Surrogate-model predictions for real and hypothetical materials (not calculations):

| crystal | method | result |
|---|---|---|
| film of R-3 ZnSnF<sub>6</sub>(01-12) on Fm-3m Rb<sub>2</sub>S(111) | ML-r2SCAN+rVV10 with HSE06 band edges | valence band offset (ZnSnF<sub>6</sub> relative to Rb<sub>2</sub>S) -5.62 eV |
| film of I-42d MgGeP<sub>2</sub>(101) on F-43m CdTe(110) | ML-r2SCAN+rVV10 with HSE06 band edges | valence band offset (MgGeP<sub>2</sub> relative to CdTe) -0.05 eV |